These calculated values have been blurred a little, so none is exact

| Formula | Space group | Case | Theory | Remark | Result |
|---|---|---|---|---|---|
| baddeleyite (zirconium dioxide) | - | N dopant on an O site adjacent to a Cl dopant on an O site | approximate hybrid DFT (HSE06) | - | E_b for neutral pair from neutral constituents (positive = bound) 3.55 eV |
| C (carbon) | Fd-3m | vacancy adjacent to substitutional Mg | approximate hybrid DFT (HSE06) | - | E_b for (Mg_C-V_C) (q = 0) from Mg_C (q = 0) + V_C (q = 0) (positive = bound) 9.15 eV |
| monoclinic hafnia | P21/c | Ta dopant on a Hf site adjacent to a La dopant on a Hf site | approximate hybrid DFT (HSE06) | - | E_b for neutral pair from neutral constituents (positive = bound) 4.15 eV |
| BN | F-43m | Si on B's site next to Si on B's site | approximate hybrid DFT (HSE06) | - | E_b for (Si_B-Si_B) (q = 0) from Si_B (q = -1) + Si_B (q = +1) (positive = bound) 2.22 eV |
| diamond cubic silicon | - | vacancy adjacent to substitutional Sn | approximate hybrid DFT (HSE06) | the host may rearrange around v_Si(-2) | E_b for (Sn_Si-V_Si) (q = -2) from Sn_Si (q = 0) + V_Si (q = -2) (positive = bound) 0.83 eV |
| 3C-silicon carbide | F-43m | C-on-Si antisite adjacent to an Al dopant on a Si site | approximate hybrid DFT (HSE06) | - | E_b for E_F at the CBM (positive = bound) 0.17 eV |
| wurtzite AlN | P63mc | Y on Al's site next to Y on Al's site | approximate hybrid DFT (HSE06) | - | E_b for (Y_Al-Y_Al) (q = -1) from Y_Al (q = 0) + Y_Al (q = 0) + e⁻ (positive = bound) 0.06 eV |
| CuAu-I ordered In0.5Ga0.5As | - | Zn dopant on a Ga site adjacent to a Si dopant on a Ga site, ordered mixed crystal | approximate hybrid DFT (HSE06) | - | E_b for neutral pair from neutral constituents (positive = bound) 1.3 eV |
| corundum (aluminum oxide) | - | C dopant on an O site adjacent to a C dopant on an O site | approximate hybrid DFT (HSE06) | a level of C_O–C_O may be missing | E_b for (C_O-C_O) (q = -1) from C_O (q = -1) + C_O (q = 0) (positive = bound) 2.48 eV |
| 2H-WS2 | P63/mmc | C on S's site next to a vacancy of S | approximate hybrid DFT (HSE06) | - | E_b for neutral pair from neutral constituents (positive = bound) 0.99 eV |
| B4 zinc(II) oxide | - | Sn dopant on a Zn site adjacent to a Ga dopant on a Zn site | approximate hybrid DFT (HSE06) | - | E_b for (Ga_Zn-Sn_Zn) (q = +1) from Ga_Zn (q = +1) + Sn_Zn (q = +1) + e⁻ (positive = bound) -0.01 eV |
| hexagonal gallium(III) nitride | - | Mn dopant on a Ga site adjacent to a Ge dopant on a Ga site | approximate hybrid DFT (HSE06) | - | E_b for (Ge_Ga-Mn_Ga) (q = +2) from Ge_Ga (q = +1) + Mn_Ga (q = +1) (positive = bound) 0.17 eV |